Estimates, from a fitted model

For each compound: ML-estimated highest zone-centre phonon frequency [meV]; ML-estimated formation enthalpy [eV/atom]
Rb₂Ga₁₀H₆Se₁₉, 161 -0.67
Y₃InO, 47.7 -1.6
cubic Cs₂LiGaC₆N₆ [Fm-3m, cubic], 259 -0.19
Co₂Ag₂H₄O₅, 301 -0.9
Sr3Al2N4, 90.5 -1.2
TbSbS₄, 48.8 -1.1
La2MnSnIrS7, 46.8 -1.4
NaCa4(AlN2)3, 99.3 -1.3
Ca11Os4O24 [C2/c], 97.2 -2.5
Nd0.2VFeBi0.8PbO6, 96.1 -1.9
MgPbBr₆, 30.7 -1.1
CsCdAgO₃F, 88.6 -1.1
orthorhombic Zr₆PrN₉ [Cmcm, orthorhombic], 92.4 -1.8
KC3N3ICl7, 214 -0.25
Eu₀.₉₉Ba₀.₀₁Cu₁.₈₂Sb₂, 22.3 -0.56
Tm₃BN₂O₃, 158 -2.9
Sr₂Mn₂Ga₄SeS₉, 50.4 -1.3
Sr₃La₂Ga₂N₆, 81.7 -1.0
VPS₄, 77.6 -0.64
Sr₂KOsS₆, 54.2 -1.3
EuYF5, 58.5 -4.3
TaCoSn₄, 28.1 -0.13
Ga3AsTe3, 31.4 -0.49
Ti₀.₉Fe₂.₁O₄, 86.2 -2.2
Sr₂Fe₀.₁₂Ni₀.₈₈TeO₆, 93.7 -2.3
V₂Sc₂C₃, 93.8 -0.71
RbAg0.95Ni0.05F3, 61.0 -2.0
CoTaO₄, 109 -2.3
Ca₃Nb₂MgO₉, 102 -3.2
PrNO, 119 -2.4
Ba2PdC2 [P-3m1], 186 -0.31
CoZrO3, 84.1 -2.7